Surrogate-model predictions for materials that may not exist (not simulated directly):

[ML-r²SCAN] In3Sb5O12 in #217: energy separation between the two highest valence bands = 0.001 eV
[ML-r²SCAN] Li2HgTiF8 in #82: energy separation between the two highest valence bands = 0.025 eV
[ML-r²SCAN] Li7P3S11 in P-1: energy separation between the two highest valence bands = 0.063 eV
[ML-r2SCAN+rVV10] C5H16CrN2O4 in #2: energy separation between the two highest valence bands = 0.006 eV
[ML-r²SCAN] AuVOS in #4: energy separation between the two highest valence bands = 0.105 eV
[ML-r2SCAN+rVV10] TlDyTe2 in #166: energy separation between the two highest valence bands = 1.082 eV
[ML-r²SCAN] LaHfTaO6 in #163: energy separation between the two highest valence bands = 0.005 eV
[ML-r2SCAN+rVV10] YAlInGaBr6 in #15: energy separation between the two highest valence bands = 0.157 eV